formula & theory & remark & n-type SBH [eV] \\
\hline
monolayer phosphorene on AuAl2(111) & ML-r2SCAN+rVV10 with HSE06 band edges & this method failed a lab check & 0.42 \\
ZrSiSe–1L-SnO interface & ML-r2SCAN+rVV10 with HSE06 band edges & this method failed a lab check & 2.33 \\
Sb(0001)–1L-PdS2 interface & ML-r2SCAN+rVV10 with HSE06 band edges & this method failed a lab check & 0.47 \\
Os(0001)–1L-SnSe interface & ML-r2SCAN+rVV10 with HSE06 band edges & this method failed a lab check & 0.72 \\
Ga(010)–1L-phosphorene interface & ML-r2SCAN+rVV10 with HSE06 band edges & this method failed a lab check & 0.56 \\
NiSi2(110)–1L-antimonene interface & ML-r2SCAN+rVV10 with HSE06 band edges & this method failed a lab check & 0.77 \\
Bi(01-12)–1L-MoSe2 interface & ML-r2SCAN+rVV10 with HSE06 band edges & this method failed a lab check & 0.55 \\
Bi(01-12)–1L-HfSe2 interface & ML-r2SCAN+rVV10 with HSE06 band edges & this method failed a lab check & 0.22 \\
monolayer BiOBr on WSi2(110) & ML-r2SCAN+rVV10 with HSE06 band edges & this method failed a lab check & -0.56 \\
VN(100)–1L-GaS interface & ML-r2SCAN+rVV10 with HSE06 band edges & this method failed a lab check & 0.40 \\
Ir(111)–1L-ZrS2 interface & ML-r2SCAN+rVV10 with HSE06 band edges & this method failed a lab check & 0.67 \\
Co(10-10)–1L-SnS2 interface & ML-r2SCAN+rVV10 with HSE06 band edges & this method failed a lab check & 0.72 \\